Crystal & Symmetry & Functional & Formation enthalpy [eV atom⁻¹] \\
\hline
La$_3$CuGa$_2$ & Pnma, no. 62 & ML-DFT-r2SCAN & -0.5 \\
K$_2$In$_2$Te$_3$ & Fmm2, no. 42 & ML-r2SCAN+rVV10 & -0.8 \\
RbAlH$_2$As$_2$O$_8$ & P2$_1$/c, no. 14 & ML-DFT-r2SCAN & -1.8 \\
Sr$_2$La$_5$O$_3$N$_4$ & I4/mmm, no. 139 & ML-r2SCAN+rVV10 & -2.2 \\